C₄HN₅ [P2₁/c, No. 14], (1 0 0) face
functional: ML-r2SCAN+rVV10
surface energy per unit area: 0.16 J m⁻²

NaAu₃ErSn [P3m1, No. 156], neutral Au monovacancy, Au-rich conditions
functional: ML-r2SCAN
formation enthalpy: 0.78 eV

Te-Si-Sb-Se glass (23 at.% Si, 20 at.% Sb and 3 at.% Se, balance Te)
functional: ML-HSE06
remark: a learned potential made the glass
predicted electronic band gap ignoring tail states: 1.63 eV

GdCu₃(OH)₆F₃ [P-3m1, No. 164]
functional: ML-r2SCAN
hole eff. mass: 7.4 m_e

InₓGa₁₋ₓSb (x = 0.3125)/AlₓGa₁₋ₓSb (x = 0.375) heterojunction, coherently strained to (001)-oriented GaSb
functional: ML-HSE06 with spin–orbit coupling
remark: this method failed a lab check
VBO (first layer − the second layer): 0.27 eV

ZrPd₇Au₄ [P-1, No. 2], (1 0 0) face
functional: ML-r2SCAN
surface energy per unit area: 1.34 J m⁻²

As₆BaSe₅ [Cmc2₁, No. 36]
functional: ML-r2SCANh
heat of formation: -0.48 eV atom⁻¹

P63mc AlN(10-10) on I41md NbP(001)
functional: ML-r2SCAN+rVV10
remark: this method failed a lab check
interface separation energy: 3.09 J m⁻²